These calculated values have been blurred a little, so none is exact.

In this work, the transition level above valence band (-2/-3) for a missing silicon atom in sinoite (disilicon dinitride oxide) (remark: the host may rearrange around v_Si(-2); v_Si(-3) may not be converged; v_Si can rearrange into a lower defect) at the approximate PBE0 level is 4.07 eV.
For the transition level above valence band (-2/-3) for the nitrogen-magnesium pair (N_{O}–Mg_{Si}) in α-quartz silica (P3221, No. 154) (remark: Mg_Si–N_O(-3) may not be converged; Mg_Si–N_O can rearrange into a lower defect), the approximate r²SCAN value is 4.7 eV.
The approximate HSE06 value of the transition level above valence band (+1/0) for the lithium-cadmium pair (Li_{Ga}–Cd_{Ga}) in alpha-gallium nitride (remark: the host may rearrange around Cd_Ga–Li_Ga(+1); the host may rearrange around Cd_Ga–Li_Ga(0)) is about 0.05 eV.
For the zirconium-fluorine pair (Zr_{Y}–F_{O}) in bixbyite yttrium oxide, the approximate r²SCAN transition level above valence band (+1/0) is about 3.62 eV.
